ML-DFT (r2SCAN) predicts that AlTc/amorphous HfSiO<sub>4</sub> (remark: a learned potential made the glass) has a unrelaxed work of separation of 1.27 J/m².